Predictions of a model fitted to DFT for possibly hypothetical materials

When amorphous B47N38Ni15 at 2.154 g/cm³ is calculated with ML-r2SCAN meta-GGA (remark: a learned potential made the glass), the static dielectric constant is 8.5.